ML estimates for possibly hypothetical materials (not simulated directly).

With ML-r²SCAN, we obtain for V10In6N (P-31m) an estimated electronic band gap of 0.00 eV. With ML-r²SCAN, we obtain for AgMnO6Re (P312) a m_h of 1.53 m0. Calculations on B and Be on each other's sites in Th2BeB10 (Pbam) (charge: 0) with ML-r²SCAN yield an energy cost of swapping two nearby atoms of 1.65 eV. Calculations on Sb5CuSi2 (P4/nmm) with ML-r²SCAN yield a bulk modulus B of 53 GPa. With ML-r²SCAN, we obtain for CsK2ThO5 (Immm) an estimated electronic band gap of 2.62 eV. Calculations on Y4CoNi3 (R-3) with ML-r²SCAN yield a plasma energy of 2.22 eV. With ML-r²SCAN, we obtain for HoTaO3 (Ima2) a modulus of rigidity (G) of 96 GPa. With ML-r2SCAN+rVV10 with HSE06 band edges, we obtain for InSb (111)A with a HfSi2 (010) overlayer (remark: this method failed a lab check) a Φ_Bn of 0.00 eV. Calculations on a neutral N vacancy in Be4HfN4 (I4/m) (N-rich) with ML-r²SCAN yield an E_f of 3.72 eV. With ML-r²SCAN, we obtain for the (01-18) surface of In4Ge2AsS (R-3m) a surface energy per unit area of 0.46 J m-2. Calculations on F4IRb5 (C2/m) with ML-r2SCAN+rVV10 yield a m_h of 2.59 m0. With ML-r²SCAN, we obtain for the (10-12) surface of Sc3Zr2In3 (P63/mcm) a work function Φ of 3.86 eV. Calculations on the crystalline V3Ru–a-Al2O3 interface, with 4.5 O/nm² at the interface with ML-r²SCAN (remark: a learned potential made the glass) yield an unrelaxed work of separation of 2.35 J m-2. With ML-r²SCAN, we obtain for a-SiO2/ThO_x/a-HfO2 (3.6×10¹⁴ Th atoms/cm² in the interlayer) (remark: a learned potential made the glass; this method failed a lab check; the HfO2 is largely crystalline) a threshold-voltage change (ΔV_TH) of -0.413 V. With ML-r²SCAN, we obtain for ZnO (000-1) with a HfAl3 overlayer an interfacial energy of -3.74 J m-2. Calculations on a-La0.6Si0.4O1.7/Ge with ML-r2SCAN with hybrid band edges (remark: a learned potential made the glass; this method failed a lab check) yield a conduction band offset (La0.6Si0.4O1.7 minus Ge) of 3.38 eV.